Surrogate-model predictions

With ML-estimated HSE06, we obtain for a complex of a chlorine interstitial and antimony substituting for gallium in wurtzite GaN in P6_3mc (remark: shallow levels aren't counted) a triple donor level (3+/2+) above E_v of 1.36 eV.

Calculations on V_Zr-mediated C_Zr diffusion in monoclinic ZrO2 (charge state -4) with surrogate HSE06 yield a migration barrier of 3.57 eV.

Calculations on a complex of a chromium interstitial and bromine substituting for tellurium in cubic CdTe with ML-predicted HSE06 (remark: shallow levels aren't counted) yield a triple donor level (3+/2+) above E_v of 0.01 eV.

Calculations on Y_i migration in diamond-cubic Si (charge state +1) with ML-predicted HSE06 yield a migration barrier of 1.73 eV.

With ML-estimated HSE06, we obtain for Sn_i migration in 4H-SiC (charge state -2) a migration barrier of 2.34 eV.

Calculations on Lu on Al's site next to S on O's site in rhombohedral LaAlO3 in R-3c with surrogate HSE06 yield an E_b (positive means attraction) for neutral defects of 0.12 eV.

Calculations on a complex of yttrium substituting for aluminum and tellurium substituting for nitrogen in wurtzite AlN in P6_3mc with ML-predicted HSE06 yield an E_b (positive means attraction) for Te_N••• + Y_Al× → (Te_N–Y_Al)••• of 0.84 eV.

Calculations on a complex of yttrium substituting for silicon and bromine substituting for oxygen in α-quartz SiO2 with ML-predicted HSE06 (remark: shallow levels aren't counted) yield a transition level (0/2-) above E_v of 6.7 eV.

With ML-HSE06, we obtain for a complex of sulfur substituting for oxygen and aluminum substituting for germanium in α-quartz GeO2 an E_b (positive means attraction) for Fermi level at the host's own trapped hole's level of 3.17 eV.

With ML-r2SCAN, we obtain for In_i migration in polar orthorhombic HfO2 (charge state +1) a migration barrier of 1.67 eV.

With estimated HSE06, we obtain for a complex of a cobalt interstitial and titanium substituting for hafnium in ordered Hf0.5Zr0.5O2 in Pc (ordered arrangement of the alloy atoms) an E_b (positive means attraction) for Ti_Hf× + Co_i•• → (Ti_Hf–Co_i)•• of 0.36 eV.

Calculations on a complex of rhenium substituting for zinc and magnesium substituting for zinc in wurtzite ZnO in P6_3mc with ML-estimated HSE06 (remark: shallow levels aren't counted) yield a triple donor level (3+/2+) above E_v of 1.12 eV.

Calculations on V_C-mediated Al_C diffusion in rock salt TaC with ML-estimated r2SCAN yield a migration barrier of 4.47 eV.

Calculations on Sc_i migration in β-Si3N4 (charge state +1) with ML-r2SCAN yield a migration barrier of 0.44 eV.

Calculations on Mo on In's site next to Sc on In's site in zinc-blende InP in F-43m with estimated HSE06 yield an E_b (positive means attraction) for neutral defects of 0.04 eV.

With ML-predicted HSE06, we obtain for F on O's site next to interstitial Na in β-Ga2O3 in C2/m an E_b (positive means attraction) for F_O• + Na_i• + 2 e⁻ → (F_O–Na_i)× of -0.34 eV.

With ML-HSE06, we obtain for a complex of a nitrogen interstitial and hafnium substituting for aluminum in theta-Al2O3 (remark: shallow levels aren't counted) a triple donor level (3+/2+) above E_v of 0.16 eV.

With ML-estimated HSE06, we obtain for Cl on O's site next to Hf on Y's site in cubic Y2O3 in Ia-3 an E_b (positive means attraction) for Cl_O× + Hf_Y× → (Cl_O–Hf_Y)× of 0.74 eV.

Calculations on Li on Mg's site next to interstitial Cl in MgO in Fm-3m with surrogate HSE06 (remark: shallow levels aren't counted) yield an acceptor level (0/-) above E_v of 3.75 eV.

With ML-estimated HSE06, we obtain for a complex of substitutional tin and substitutional chlorine in diamond (C) an E_b (positive means attraction) for neutral defects of 1.47 eV.

With estimated HSE06, we obtain for Pd_i migration in zinc blende GaAs (charge state 0) a migration barrier of 0.32 eV.

With estimated HSE06, we obtain for a complex of molybdenum substituting for tungsten and iron substituting for tungsten in 2H-WSe2 an E_b (positive means attraction) for Fermi energy at the valence band edge of -0.1 eV.

With estimated HSE06, we obtain for Sc_i migration in anatase TiO2 (charge state +3) a migration barrier of 1.2 eV.

With ML-HSE06, we obtain for a complex of a fluorine interstitial and germanium substituting for beryllium in wurtzite BeO (remark: shallow levels aren't counted) a transition level (-/3-) below E_c of 1.05 eV.

With estimated HSE06, we obtain for interstitial Cu next to interstitial Li in 2H-WS2 in P63/mmc an E_b (positive means attraction) for neutral defects of 0.83 eV.

With ML-estimated r2SCAN, we obtain for V_As-mediated P_As diffusion in zinc blende AlAs (charge state -3) a migration barrier of 2.75 eV.

Calculations on Lu on In's site next to interstitial O in InGaZnO4 in P2/m (an ordered alloy) with ML-predicted HSE06 yield an E_b (positive means attraction) for neutral defects of 0.34 eV.

With ML-predicted HSE06, we obtain for a complex of a manganese interstitial and silicon substituting for zinc in zinc blende ZnS an E_b (positive means attraction) for Si_Zn× + Mn_i• → (Si_Zn–Mn_i)• of 1.22 eV.